Surrogate-model predictions

crystal & space group & case & theory & remark & result \\
\hline
cubic BN & - & Zn atom occupying a B site beside Mg on the B site & ML-estimated HSE06 & shallow levels aren't counted & +1/0 level below the conduction band minimum 5.57 eV \\
aluminum nitride & - & complex of vanadium at an interstitial site and a S-on-N substitution & estimated HSE06 hybrid DFT & - & binding energy E_b for neutral pair from neutral constituents (energy cost of separating the pair) 1.06 eV \\
quartz-type GeO2 & - & substitutional Nb on the Ge sublattice paired with Te substituting for O & ML-estimated HSE06 & - & stabilization energy of the pair in Nb_Ge(+1) + Te_O(+2) → Nb_Ge–Te_O(+3) -0.32 eV \\
cubic yttria & #206 & substitutional Ta impurity at the Y site paired with interstitial vanadium & ML-estimated HSE & shallow levels aren't counted & transition level ε(+4/+5) measured down from the CBM 3.78 eV \\
ferroelectric orthorhombic HfO2 & - & 1NN complex of one Sc atom in place of a host Hf atom with the Si-on-Hf substitution & ML-HSE06 & - & complex binding energy, Sc_Hf(-1) + Si_Hf(0) → Sc_Hf–Si_Hf(-1) 0.19 eV \\
α-Al2O3 & - & complex of P replacing an Al atom and a Cu interstitial & ML-HSE06 & shallow levels aren't counted & -1/-3 thermodynamic level (from VBM) 6.94 eV \\
α-quartz SiO2 & - & Ba_Si substitutional defect with one Li atom in place of a host Si atom as its nearest neighbour & ML-estimated HSE06 & - & binding energy for Ba_Si(0) + Li_Si(0) → Ba_Si–Li_Si(0) 4.58 eV \\
c-In2O3 & - & Sr in place of one In atom next to a Zn_In substitution & ML-predicted HSE06 & shallow levels aren't counted & -1/-2 level relative to the VBM 1.5 eV \\
beta-Si3N4 & - & Hf on Si's site next to In on Si's site & ML-estimated HSE06 & - & binding energy of the pair in charge state -3 -0.75 eV \\
rhombohedral LaAlO3 & R-3c & Ba on La's site next to interstitial Cr & surrogate HSE06 & - & stabilization energy of the pair in Ba_La(-1) + Cr_i(-1) → Ba_La–Cr_i(-2) 0.05 eV \\
diamond cubic Si & Fd-3m & 1NN complex of a single Ni interstitial with a single Pt atom replacing Si & ML-HSE06 & shallow levels aren't counted & ε(+1/0) − E_V 0.25 eV \\
indium(III) phosphide (InP) & - & pair made of Cd incorporated on the In sublattice and the vanadium interstitial & ML-HSE06 & - & binding energy E$_{b}$ (positive means attraction) for (Cd$_{In}$-vanadium$_{i}$)$^{+1}$ formed from Cd$_{In}^{-1}$ + vanadium$_{i}^{+2}$ 0.9 eV \\
wurtzite GaN & - & nearest-neighbor pair of Y in place of one Ga atom and substitutional Hf on the Ga sublattice & ML-predicted HSE06 & - & binding energy associated with Hf_Ga(+1) + Y_Ga(0) → Hf_Ga–Y_Ga(+1) 0.07 eV \\
BeO & - & Se(i), q = +1, wurtzite & ML-predicted HSE06 & - & rate-limiting migration barrier 1.67 eV \\
Cu2O & Pn-3m & interstitial Co diffusion, cuprite, charge 0 & ML-r2SCAN & - & kinetic barrier to long-range diffusion 0.47 eV \\
C & Fd-3m & Fe_int^+2, diamond-cubic & ML-estimated r2SCAN & - & diffusion barrier 2.18 eV \\